Surrogate-model predictions

## monoclinic CuAl(11-2)/chalcopyrite silver gallium telluride (110) interface
ML-predicted r2SCAN+rVV10 results
remark: this method failed a lab check: work of separation
ideal work of separation: 1.2 J m⁻²

## Ca(111) on Al-ended Nb2AlC(0001) (211 MAX structure)
ML-predicted r2SCAN+rVV10 results
remark: this method has passed no lab check, and failed one on pairs that react
ideal work of separation: 1.84 J m⁻²

## cubic YbHg(100)/B1 potassium iodide (110) interface
ML-predicted r2SCAN+rVV10 results
remark: this method failed a lab check: work of separation
ideal work of separation: 0.45 J m⁻²

## P-3m1 Ta2C(0001) on Pm-3m SrTl(111)
ML-predicted r2SCAN+rVV10 results
ideal work of separation: 2.37 J m⁻²

## monoclinic tantalum triselenide (10-1)/B2 HoHg(111) interface
ML-predicted r2SCAN+rVV10 results
ideal work of separation: 2.38 J m⁻²

## Sc(0001) on SrSnO3(001) (orthorhombic perovskite structure)
ML-predicted r2SCAN+rVV10 results
remark: this method failed a lab check: a work of adhesion's change between two substrates
ideal work of separation: 5.17 J m⁻²

## cubic YPd3(100)/full-Heusler Co2FeAl(111) interface
ML-predicted r2SCAN+rVV10 results
ideal work of separation: 3.29 J m⁻²

## tungsten trioxide (001) with a nickel(111) overlayer
ML-predicted r2SCAN+rVV10 results
remark: this method failed a lab check: a work of adhesion's change between two substrates
ideal work of separation: 0.95 J m⁻²

## tetragonal Ti5Te4(110)/M'-type gadolinium tantalate (11-1) interface
ML-predicted r2SCAN+rVV10 results
remark: this method failed a lab check: work of separation
ideal work of separation: 0.49 J m⁻²

## cubic magnesium germanide (110)/orthorhombic HfGeTe4(010) interface
ML-predicted r2SCAN+rVV10 results
ideal work of separation: 0.47 J m⁻²

## tin selenide (010) (Cmcm)/cubic zinc gallate (100) interface
ML-predicted r2SCAN+rVV10 results
ideal work of separation: 0.89 J m⁻²

## orthorhombic TcP3(100)/tetragonal rubidium tetrafluoroaluminate (100) interface
ML-predicted r2SCAN+rVV10 results
ideal work of separation: 0.45 J m⁻²

## C11b TaNi2(001)/trigonal hafnium disulfide (0001) interface
ML-predicted r2SCAN+rVV10 results
remark: this method failed a lab check: work of separation
ideal work of separation: 1.56 J m⁻²

## low-BaSi2O5(100)/hexagonal lithium peroxide (10-10) interface
ML-predicted r2SCAN+rVV10 results
ideal work of separation: 0.78 J m⁻²

## tetragonal diplatinum silicide (112)/cubic niobium-tin(100) interface
ML-predicted r2SCAN+rVV10 results
ideal work of separation: 3.68 J m⁻²

## tetragonal tin(110)/trigonal titanium ditelluride (0001) interface
ML-predicted r2SCAN+rVV10 results
ideal work of separation: 0.53 J m⁻²